Rough figures, taken from calculations and perturbed at random

Compound & Symmetry & Case & Functional & Remark & Result \\
\hline
β-Ga$_2$O$_3$ & C2/m & Ca$_\text{Ga}$-Si$_\text{Ga}$ associate & approximate HSE06 & - & pairing energy (energy cost of separating the pair) for Fermi level at the conduction band minimum 0.46 eV \\
alpha-Al$_2$O$_3$ & - & C$_\text{Al}$-Vac$_\text{Al}$ associate & approximate HSE06 & v_Al can rearrange into a lower defect & pairing energy (energy cost of separating the pair) for Fermi level in the middle of the gap 2.13 eV \\
4H-SiC & P6$_3$mc & Cl$_\text{C}$-O$_\text{i}$ associate & approximate HSE06 & - & pairing energy (energy cost of separating the pair) for neutral pair from neutral constituents 3.13 eV \\
zincblende Si$_{0.5}$Ge$_{0.5}$ & - & Vac$_\text{Si}$-F$_\text{i}$ associate, alloy with ordered site occupancy & approximate HSE06 & v_Si–F_i(+1) can rearrange into a lower defect; F_i(+1) can rearrange into a lower defect; F_i can rearrange into a lower defect & pairing energy (energy cost of separating the pair) for Fermi level at the valence band maximum 0.94 eV \\
ordered Hf$_{0.5}$Zr$_{0.5}$O$_2$ & Pc & Ga$_\text{Hf}$-Y$_\text{Zr}$ associate, alloy with ordered site occupancy & approximate HSE06 & - & pairing energy (energy cost of separating the pair) for neutral pair from neutral constituents 1.36 eV \\
Si-I & - & Sb$_\text{Si}$-Vac$_\text{Si}$ associate & approximate HSE06 & the host may rearrange around v_Si(-2) & pairing energy (energy cost of separating the pair) for (Sb$_\text{Si}$–Vac$_\text{Si}$) (q = -2) formed from Sb$_\text{Si}$ (q = +1) + Vac$_\text{Si}$ (q = -2) + e⁻ 1.79 eV \\
HfO2 & Pca21 & C on O's site next to a vacancy of O & approximate HSE06 & the host may rearrange around C_O–v_O(+8); C_O–v_O(+8) may not be converged; the host may rearrange around C_O(+6); C_O(+6) may not be converged & pairing energy (energy cost of separating the pair) for (C$_\text{O}$–Vac$_\text{O}$) (q = +8) formed from C$_\text{O}$ (q = +6) + Vac$_\text{O}$ (q = +2) -2.28 eV \\
wurtzite GaN & - & Al$_\text{Ga}$-In$_\text{Ga}$ associate & approximate HSE06 & - & pairing energy (energy cost of separating the pair) for Fermi level at the conduction band minimum 0.2 eV \\
wurtzite AlN & - & Be$_\text{Al}$-C$_\text{N}$ associate & approximate HSE06 & - & pairing energy (energy cost of separating the pair) for (Be$_\text{Al}$–C$_\text{N}$) (q = -1) formed from Be$_\text{Al}$ (q = -1) + C$_\text{N}$ (q = 0) 0.66 eV \\
β-Si$_3$N$_4$ & P6$_3$/m & P$_\text{Si}$-H$_\text{i}$ associate & approximate HSE06 & - & pairing energy (energy cost of separating the pair) for (P$_\text{Si}$–H$_\text{i}$) (q = -2) formed from P$_\text{Si}$ (q = -1) + H$_\text{i}$ (q = -1) 1.05 eV \\
alpha-quartz SiO$_2$ & - & As$_\text{Si}$-N$_\text{O}$ associate & approximate HSE06 & - & pairing energy (energy cost of separating the pair) for neutral pair from neutral constituents 2.97 eV \\
cubic Y2O3 & Ia-3 & vacancy of O next to a vacancy of Y & approximate HSE06 & the host may rearrange around v_O–v_Y(+2) & pairing energy (energy cost of separating the pair) for (Vac$_\text{O}$–Vac$_\text{Y}$) (q = +2) formed from Vac$_\text{O}$ (q = +2) + Vac$_\text{Y}$ (q = 0) 0.98 eV \\